# Surrogate-model predictions for real and hypothetical materials (not simulated directly)

When the interface of InSb with In0.875Al0.0625Ga0.0625Sb, strained to InSb (001) is calculated with ML-HSE06 + spin-orbit coupling (remark: this method failed a lab check), the conduction band lineup (second layer measured from the first layer) is 0.03 eV. We ran ML-HSE06 + spin-orbit coupling on the interface of InAlP (In fraction 0.25) with AlGaAs (Al fraction 0.6875), strained to Si0.25Ge0.75 (001) (remark: this method failed a lab check) and found that its conduction band lineup (second layer measured from the first layer) is 0.35 eV. When the interface of InAsP (P fraction 0.6875) with AlGaAs (Al fraction 0.375), strained to InP (001) is calculated with ML-HSE06 + spin-orbit coupling (remark: this method failed a lab check), the conduction band lineup (second layer measured from the first layer) is 0.41 eV. We ran ML-HSE06 + spin-orbit coupling on the interface of ZnCdSe (Zn fraction 0.1875) with GaAs, strained to InP (001) (remark: this method failed a lab check) and found that its conduction band lineup (second layer measured from the first layer) is 0.19 eV. When In0.5625Al0.125Ga0.3125As/In0.3125Al0.6875As0.9375P0.0625 on InAs0.25P0.75(001) is calculated with ML-HSE06 + spin-orbit coupling (remark: this method failed a lab check), the conduction band lineup (second layer measured from the first layer) is 0.72 eV. When the interface of InAsP (P fraction 0.875) with In0.3125Ga0.6875As0.9375P0.0625, strained to GaAs (001) is calculated with ML-HSE06 + spin-orbit coupling (remark: this method failed a lab check), the conduction band lineup (second layer measured from the first layer) is -0.05 eV. We ran ML-HSE06 + spin-orbit coupling on the interface of CdSe with InAlAs (In fraction 0.4375), strained to InP (110) (remark: this method failed a lab check) and found that its conduction band lineup (second layer measured from the first layer) is 0.66 eV. When the interface of InGaAs (In fraction 0.125) with ZnSeTe (Te fraction 0.3125), strained to GaAs (001) is calculated with ML-HSE06 + spin-orbit coupling (remark: this method failed a lab check), the conduction band lineup (second layer measured from the first layer) is 0.38 eV. We ran ML-HSE06 + spin-orbit coupling on the interface of Al0.375Ga0.625As0.6875P0.3125 with InAlP (In fraction 0.6875), strained to Ge (110) (remark: this method failed a lab check) and found that its conduction band lineup (second layer measured from the first layer) is -0.14 eV. When the interface of InGaSb (In fraction 0.5) with InAlSb (In fraction 0.6875), strained to InAs (001) is calculated with ML-HSE06 + spin-orbit coupling (remark: this method failed a lab check), the conduction band lineup (second layer measured from the first layer) is 0.29 eV. When the interface of AlGaAs (Al fraction 0.375) with AlGaAs (Al fraction 0.5), strained to GaAs (001) is calculated with ML-HSE06 + spin-orbit coupling (remark: this method failed a lab check), the conduction band lineup (second layer measured from the first layer) is 0.06 eV. We ran ML-HSE06 + spin-orbit coupling on the interface of MgSSe (Se fraction 0.0625) with GaSb, strained to GaSb (001) (remark: this method failed a lab check) and found that its conduction band lineup (second layer measured from the first layer) is -0.30 eV. We ran ML-HSE06 + spin-orbit coupling on the interface of Al0.625Ga0.375As0.4375P0.5625 with AlAs, strained to Al0.0625Ga0.9375As (110) (remark: this method failed a lab check) and found that its conduction band lineup (second layer measured from the first layer) is -0.05 eV. When the interface of InGaAs (In fraction 0.125) with SiGe (Ge fraction 0.84375), strained to InP (001) is calculated with ML-HSE06 + spin-orbit coupling (remark: this method failed a lab check), the conduction band lineup (second layer measured from the first layer) is 0.09 eV. We ran ML-HSE06 + spin-orbit coupling on the interface of InGaP (In fraction 0.875) with Al0.8125Ga0.1875As0.1875Sb0.8125, strained to GaSb (001) (remark: this method failed a lab check) and found that its conduction band lineup (second layer measured from the first layer) is 0.90 eV. We ran ML-HSE06 + spin-orbit coupling on the interface of Al0.125Ga0.875As0.8125P0.1875 with GaAs, strained to GaAs (110) (remark: this method failed a lab check) and found that its conduction band lineup (second layer measured from the first layer) is -0.14 eV.